# Properties predicted by machine learning for real and hypothetical materials (not simulated directly)

[ML-r2SCAN] tetragonal Cs₃Li₂InMo₄O₁₆ (I-42d, #122): estimated derivative of the smallest direct gap with respect to ln V = -0.25 eV
[ML-r2SCAN] rhombohedral ThScZrP₂ON (R3m, #160): estimated derivative of the smallest direct gap with respect to ln V = 1.19 eV
[ML-r2SCAN+rVV10] orthorhombic Al₈Ag₈Te₈S₇O (I2₁2₁2₁, #24): estimated derivative of the smallest direct gap with respect to ln V = -1.87 eV
[ML-r2SCAN+U+rVV10] Na2MoOF5 (Pnma): estimated derivative of the smallest direct gap with respect to ln V = 0.13 eV
[ML-r2SCAN] monoclinic NdInTe₂Cl₂O₆ (Pc, #7) (remark: 4f levels left out): estimated derivative of the smallest direct gap with respect to ln V = 0.33 eV
[ML-r2SCAN] orthorhombic LiSbSe₂ (Pbcn, #60): estimated derivative of the smallest direct gap with respect to ln V = 1.60 eV
[ML-r2SCAN] ScAl2CON (R-3m): estimated derivative of the smallest direct gap with respect to ln V = -1.79 eV
[ML-r2SCAN+rVV10] orthorhombic LiZnGaSi₃S₃ (Pmc2₁, #26): estimated derivative of the smallest direct gap with respect to ln V = 1.01 eV
[ML-r2SCAN] orthorhombic PbLu₂S₄ (Pnma, #62): estimated derivative of the smallest direct gap with respect to ln V = 2.48 eV
[ML-r2SCAN] BaCa3IrO6 (C2): estimated derivative of the smallest direct gap with respect to ln V = 0.88 eV
[ML-r2SCAN+rVV10] hexagonal Ba₃Ca₃As₂P₄ (P-62m, #189): estimated derivative of the smallest direct gap with respect to ln V = -0.06 eV
[ML-r2SCAN] rhombohedral Ba₂Re₆S₁₁ (R-3c, #167): estimated derivative of the smallest direct gap with respect to ln V = 1.18 eV
[ML-r2SCAN] monoclinic Mg₇Nb₃V₃H₄O₂₄ (P2₁/c, #14): estimated derivative of the smallest direct gap with respect to ln V = 0.58 eV
[ML-r2SCAN] Ra3Ge6O9N4 (P3): estimated derivative of the smallest direct gap with respect to ln V = -4.19 eV
[ML-r2SCAN+U] monoclinic K₂Zn₂O₃ (P2₁/c, #14): estimated derivative of the smallest direct gap with respect to ln V = -3.06 eV
[ML-r2SCAN+rVV10] trigonal Rb₂SiSe₃ (P-3, #147): estimated derivative of the smallest direct gap with respect to ln V = -0.53 eV